monoclinic Th$_2$CeSr$_3$N$_6$ (C2/m, No. 12) was studied in ML-HSE06, where its estimated band gap equals 1.96 eV.
Within ML-r2SCAN, monoclinic Y$_2$NH$_3$ (C2/m, No. 12) is found to have an electron effective mass of 0.66 m_e.
a monoclinic HgAg$_4$GeAs$_2$P$_{12}$(010) slab (C2/c, No. 15) was studied in ML-r2SCAN, where its surface energy equals 0.59 J/m2.
Within an ML model of a dielectric-dependent hybrid with spin–orbit coupling, a PbZrO$_3$/BaZr$_{0.75}$Hf$_{0.25}$O$_3$ heterostructure, strained to PbHfO$_3$ (001) (remark: this method failed a lab check) is found to have a hole barrier from the first layer into the second of 1.14 eV.
The (011) surface of CaSiO3 (P-1) was studied in ML-r2SCAN, where its ionization potential equals 6.28 eV.
Within ML-DD-RSH-CAM, a Te substitutional on O in bixbyite Dy$_2$O$_3$ (remark: further charges may be stable; 4f levels left out) is found to have a transition level above valence band (0/-1) of 5.80 eV.
orthorhombic Sn$_4$As (Immm, No. 71) was studied in ML-r2SCAN+rVV10, where its bulk modulus equals 56 GPa.
Within ML-r2SCAN+rVV10, Na(110) on diamond-structured C(111) (remark: this method failed a lab check) is found to have a work of separation of 0.78 J/m².
Sc5Ir3 (C2/m) was studied in ML-r2SCAN, where its estimated band gap equals 0.00 eV.
Fe2Al4O9 (Cc) was studied in ML-r2SCAN+U, where its estimated band gap equals 2.61 eV.
hexagonal Pt$_3$RuMo$_2$Fe$_{12}$ (P$\bar{6}$, No. 174) was studied in ML-r2SCAN, where its estimated band gap equals 0.00 eV.
the a-La$_{0.6}$Al$_{0.4}$O$_{1.09}$P$_{0.27}$–GaN interface was studied in ML-r2SCAN with hybrid band edges (remark: a learned potential made the glass; this method failed a lab check), where its electron barrier equals 1.58 eV.